ML-DFT (r2SCAN) predicts that iron-cobalt-molybdenum-boron glass (67 at.% Fe, 15 at.% Co, 6 at.% Mo and 12 at.% B) (remark: a learned potential made the glass) has a mass density ρ_m of 7.9 g cm⁻³.

ML-r2SCAN+rVV10 with HSE06 band edges gives a monoclinic ScNbO4(010)/hexagonal MoSe2(0001) heterostructure a barrier height for holes going from ScNbO4 to MoSe2 of -2.6 eV.

ML-DFT (r2SCAN) gives Nb5Pd4Si4 [I4/m, #87] a predicted energy gap of 0.0 eV.

ML-DFT (r2SCAN) gives BaLu2Se4 [Fd-3m, #227] an effective mass of holes of 0.9 m_0.